Estimates, from a fitted model

Columns: ML-estimated band gap E_g [eV]; ML-estimated energy of formation [eV per atom]; ML-estimated highest zone-centre phonon frequency [cm⁻¹]
MoSe₁.₈₄S₀.₁₆: 1.54 -0.80 401
Bi₁.₇₆Sb₀.₂₄Se₃ [R3̄m]: 0.37 -0.28 186
CoHo₂SbO₇: 2.44 -2.7 747
CsSr₀.₉₆Tm₀.₀₄Br₃: 6.21 -2.3 173
Tb9Ta3Cl2O28: 4.26 -3.2 902
Ag₂ZrBa₂Te₅: 0.84 -1.2 188
Mn₀.₈₅Co₀.₁₅N: 0.70 -0.40 658
Ti₃Sm₂Rb₂O₁₀: 3.39 -3.3 835
NaMgP: 1.88 -0.77 331
Te₀.₀₂Sn₀.₉₈Cl₂: 3.65 -1.1 256
SnAlAsSe: 1.01 -0.54 358
NdCuSeO: 2.65 -2.2 447
MgMnCd2Se4: 2.54 -0.9 270
Al₂ScRb₃O₆: 5.49 -2.9 815
Sn5S2F6 [C2/m]: 2.93 -1.8 435
Gd₀.₀₅Pr₀.₉₅H₃O₃ [P6₃/m]: 5.33 -2.1 3456
Sn₂GaKS₆: 2.65 -0.8 400
Na₂H₃C₃N₂.₂₇S₀.₇₃O₄: 4.33 -0.9 2864
Cs₀.₀₆K₀.₉₄GdSe₂: 3.07 -2.0 186
Lu₀.₄₄Y₀.₅₆VO₄: 3.66 -3.2 903
Hg0.92Zn0.08Se: 0.52 -0.26 194
Bi₂Te₁.₃S₁.₇: 0.28 -0.25 217
KZn₀.₉₄Cd₀.₀₆P: 1.69 -0.56 326
Ta₂NaPS₁₀: 1.95 -0.77 630